Compound & Symmetry & Functional & Plasma frequency [eV] \\
\hline
Sr2TiAlSi2 & I4/mmm, no. 139 & ML-r2SCAN+rVV10 & 2.15 \\